Estimated by a model fitted to DFT

## 4H-SiC, substitutional As on the C sublattice paired with an extra, interstitial N atom
estimated HSE06 results
pair binding energy at total charge +1: -0.49 eV

## monoclinic HfO2, Be occupying one Hf site directly beside a single Zr atom replacing Hf
ML-predicted HSE06 results
binding energy (attraction positive) for Be_Hf(+2) + Zr_Hf(0) → Be_Hf–Zr_Hf(+2): 0.07 eV

## α-Al2O3, Hf in place of one Al atom paired with a Na atom at an interstitial site
surrogate HSE06 results
charge-neutral pair binding energy: 2.16 eV